Learned estimates of DFT results for materials that may not exist.

- Ga0.125Al0.875Sb/InAs heterojunction grown on InP(110): ML-HSE06 + spin-orbit coupling (remark: this method failed a lab check) valence band lineup (first layer measured from the second layer) 0.37 eV